At the ML-r2SCAN+rVV10 level, a neutral Cs vacancy in Cs10Hg3Cl16 (I4/m) (Cs-rich) shows a defect formation energy of 5.31 eV.
According to ML-r2SCAN+rVV10, Ca2Mg3Fe (P6_3/mmc, #194) has a bulk modulus of 36.6 GPa.
At the ML-r2SCAN level, the (1110) face of TlFeTe2 (I-4m2, #119) shows an ionization energy of 4.89 eV.
According to ML-r2SCAN, Y3Ag7Se4S4 (Pmma, #51) has a bulk modulus of 63 GPa.
According to ML-r2SCAN, Zn5AlN4 (P-4m2, #115) has an energy of formation of -0.25 eV/atom.
At the ML-r2SCAN level, an isolated Pt impurity in fcc strontium shows a heat of solution from its element of -1.14 eV.
At the ML-HSE06+D3 level, Mg4MnGeTe6 (P-3m1, #164) shows an estimated band gap of 1.04 eV.
At the ML-r2SCAN level, cadmium silicon phosphide chalcopyrite shows a mean lattice thermal conductivity with one isotope of each element at 300 K by the Boltzmann equation in r2SCAN of 13.6 W/(m K).
At the ML-r2SCAN+rVV10 with HSE06 band edges level, body-centered tetragonal In (110) on fergusonite GdNbO4 (010) (remark: this method failed a lab check; 4f levels left out) shows an electron barrier of 0.75 eV.
At the ML-r2SCAN+rVV10 level, PtGeSi (P4/nmm, #129) shows an estimated band gap of 0.00 eV.
At the ML-r2SCAN+rVV10 level, a film of CoAl (110) on TiAl-terminated Ti3AlN (111) (remark: this method failed a lab check) shows a work of separation of 4.61 J/m².
According to ML-r2SCAN, quasi-harmonic to first order, Pt2Sc5N4 (P-3m1) has a mean linear thermal expansion at 300 K by r2SCAN of 9.3 10⁻⁶/K.
At the ML-r2SCAN level, CsLiPbF6 (P312, #149) shows a hole mass of 17.9 m_e.
At the ML-r2SCAN level, GeTa2O7 (C2, #5) (at 300 K) shows an isotopically pure lattice thermal conductivity of 6.6 W/(m K).
At the ML-HSE06 level, RhMoO4 (I4_1md, #109) shows an energy of formation of -1.49 eV/atom.
At the ML model of a dielectric-dependent hybrid + spin-orbit coupling level, the junction between La0.5Bi0.5Al0.5Sc0.5O3 and SrTiO3, coherently strained to (001)-oriented BiScO3 (remark: this method failed a lab check) shows an electron barrier from the first layer into the second of -0.75 eV.
According to ML-r2SCAN, the (110) face of Sr2TcCo (Fm-3m, #225) has a work function of 2.58 eV.
According to ML-HSE06, a cesium monovacancy in Cs3HoSb2 (P-3m1, #164) (remark: further charges may be stable; 4f levels left out) has a transition level above valence band (0/-1) of 0.14 eV.
At the ML-r2SCAN with hybrid band edges level, a-Ca0.7Si0.3O1.3 on a GaN substrate (remark: a learned potential made the glass; this method failed a lab check) shows an electron barrier of 2.09 eV.
At the ML-r2SCAN level, Sr2Zn5Ca3 (P4mm, #99) shows an estimated band gap of 0.00 eV.
According to ML-r2SCAN, KSc3La3 (P6_3/m, #176) has an energy of formation of 0.12 eV/atom.
According to ML-DD-RSH-CAM with spin-orbit coupling, K8SeTe4 (P4/mmm) has an estimated band gap of 2.91 eV.
According to ML-r2SCAN with HSE06's shift, non-crystalline 85.3SnO2·13.2HfO2·1.5In2O3 (remark: a learned potential made the glass; this method failed a lab check) has an estimated Tauc gap of 2.55 eV.
According to ML-r2SCAN, orthorhombic yttrium indium oxide has an energy of formation of -2.82 eV/atom.